Learned estimates of DFT results (not calculations)

ML-DFT-r2SCAN run on Sc2SeS2 in Immm finished: conduction-band effective mass = 0.60 m_e
ML-r2SCAN+rVV10 run on (O2)GeF5 in C2 finished: conduction-band effective mass = 20.0 m_e
ML-DFT-r2SCAN run on K2UZrO6 in Fm-3m finished: conduction-band effective mass = 21.3 m_e
ML-r2SCAN+rVV10 run on Cd2In3BiRh3I19 in Ima2 finished: conduction-band effective mass = 1.47 m_e
ML-DFT-r2SCAN run on Ag2CdGeSe4 in Pc finished: conduction-band effective mass = 0.102 m_e
ML-r2SCAN+rVV10 run on N28H36S2 in P-1 finished: conduction-band effective mass = 3.5 m_e
ML-DFT-r2SCAN run on Ca2Hf7ZnO17 in P6_322 finished: conduction-band effective mass = 1.32 m_e
ML-r2SCAN+rVV10 run on Rb3GaSe3 in C2/m finished: conduction-band effective mass = 0.32 m_e